Approximate values: calculated results with some random noise added.

The value we adopt for the approximate r2SCAN+rVV10 with HSE06 band edges conduction offset (film less substrate) of rhombohedral Bi₂Se₃(0001) on a PuBr3-type DyCl₃(001) substrate (remark: 4f levels left out) is about -1.90 eV.
The approximate r2SCAN meta-GGA number for the upper bound on the migration barrier (in all three dimensions) of Be migration by the interstitial mechanism in SnO2 (P42/mnm, rutile, charge +2) is 1.90 eV.
We report the approximate HSE06 hybrid DFT segregation energy (from the interior of GaAs) for the In₀.₂₅Ga₀.₇₅As/GaAs(001) heterojunction with an interfacial Cu interstitial (1.56×10¹⁴ per cm²) as -0.16 eV.
We report the approximate HSE06 hybrid DFT binding energy (positive if they attract) (Fermi level at mid-gap) for the carbon–selenium complex (C_S–Se_S) in 2H-MoS₂ (P6₃/mmc, No. 194) as -0.23 eV.
Using approximate r2SCAN (VASP, relaxed, force limit: 0.01, spin orbit: False), we find that the shift of the electron barrier for Sn for Si in plane 4 (site 1, with 4 Si as neighbours) at a contact of amorphous Zr0.50Si0.50 on Si, sample 2 is about 0.0 eV.
The approximate r2SCAN meta-GGA result for the binding energy (positive if they attract) (Si_Zr(-2) + Ta_Zr(0) → Si_Zr–Ta_Zr(-2)) of the silicon–tantalum complex (Si_Zr–Ta_Zr) in monoclinic ZrO₂ (P2₁/c, No. 14) (remark: some electrons of Si_Zr–Ta_Zr(-2) may be the host's own; some electrons of Si_Zr(-2) may be the host's own) is about -0.28 eV.
For diffusion of nickel-site silver via nickel vacancies in Ni (Fm-3m, No. 225, fcc), the top of the highest hop in which the guest moves at the approximate r2SCAN meta-GGA level of theory is about 0.93 eV.
In approximate HSE06 + SOC, the electron barrier from the first layer into the second associated with MgS0.625Se0.375/CdS0.9375Se0.0625 on InP(110) is about -1.3 eV.
If approximate r2SCAN meta-GGA is used for diffusion of nickel-site aluminum via nickel vacancies in Ni (Fm-3m, No. 225, fcc), the resulting vacancy formation energy is 1.60 eV.
In the case of Sᵢ diffusion in zirconium oxide ZrO₂ (P2₁/c, No. 14, monoclinic, q = -2) (remark: r2SCAN's barrier changed by +0.90 eV from the smaller supercell to the larger, so it may not be converged in the cell's size; The r2SCAN search in 240 sites also met a path whose top is at only about 1.1 eV), the migration barrier (within the (1 0 0) plane) from approximate r2SCAN meta-GGA is 2.3 eV.
In the approximate r2SCAN meta-GGA description of Be on Ga's site next to Be on Ga's site in β-Ga2O3 (C2/m), the transition level above valence band (-1/-2) is 0.2 eV.
Using approximate HSE06 hybrid DFT, we find that the binding energy (positive if they attract) (between neutral defects) for the fluorine–fluorine complex (F_O–F_O) in indium gallium zinc oxide InGaZnO₄ (P2/m, No. 10, an ordered alloy) is 0.16 eV.
